README: all listed values are machine-learned estimates of what the stated method would give and should not be cited as calculations or measurements. Some random noise has been added.

Next is Mg on the Si sublattice sitting between the La film and the Si(111) surface (remark: an idealized interface), where ML-predicted r2SCAN meta-GGA puts the interface segregation energy (lowest-energy interface site minus semiconductor bulk site) at about -1.69 eV.
The entry for a tungsten–boron defect pair (W_Si–B_i) in Si-I records the ML-predicted HSE06 hybrid DFT pair binding energy (isolated defects minus complex) for neutral pair from neutral constituents as 4.59 eV.
Here the total binding energy (energy released on assembling the neutral cluster from isolated neutral defects) for a dopant-vacancy complex of composition Sn2AlV in Ge (germanium) is given by ML-predicted HSE06 hybrid DFT as 2.0 eV.
Here the solute segregation energy (energy with the dopant at its preferred interface site less that with it in the semiconductor) for Be on the Ge sublattice in the interfacial region of TaSi2 (CrSi2 type)/Ge(110) (remark: an idealized interface) is given by ML-predicted r2SCAN meta-GGA as about -0.3 eV.
For a layer of Cu(111) on a substrate of La2SiO5(100) (X1 oxyorthosilicate structure) with 0.39 ML of Cr sandwiched between them (remark: not checked against measurements), we find the ML-predicted r2SCAN meta-GGA work of separation (relaxed separated slabs minus the joined interface, per unit area, with the impurity on its preferred side) to be 1.2 J/m^2.
The ML-predicted r2SCAN+rVV10 data give the work of separation (relaxed, with the impurity staying on whichever surface gives the lower energy) for the Pt3Sn(111)/MgF2(101) (rutile structure) junction incorporating 6.9e14 F atoms per square centimetre (remark: this method failed a lab check: a work of adhesion's change between two substrates) as about 0.9 J/m^2.
Our ML-predicted r2SCAN meta-GGA estimate of the energy of segregation (dopant at the optimal interface site minus dopant in the semiconductor) for the Zn_i defect at the interface of PtGa2 on Si(111) (remark: an idealized interface) is -1.6 eV.
For Nb(110)/TiN(110) (rock salt structure) with 3.4 H atoms per square nanometre between film and substrate (remark: this method has passed no lab check, and failed one on pairs that react), the relaxed work of separation (impurity left on the energetically preferred surface) at the ML-predicted r2SCAN+rVV10 level of theory is about 3.33 J/m^2.
For reference, the ML-predicted HSE06 hybrid DFT E_bind (isolated defects minus complex) for neutral pair from neutral constituents for the Cr_{i}–Cd_{Ge} complex in diamond-cubic Ge is about 1.79 eV.
If you need the binding energy (positive if they attract) (between neutral defects) for the complex formed by a lanthanum substitutional on copper and a silicon substitutional on oxygen in cuprite red copper oxide, ML-predicted HSE06 hybrid DFT gives 0.6 eV.
For the interfacial work of separation of TiB(101) (FeB structure) coated with Cr(110), with an amount of S equivalent to 0.67 ML at the boundary (remark: this method has passed no lab check, and failed one on pairs that react), ML-predicted r2SCAN+rVV10 yields 1.3 J/m^2.
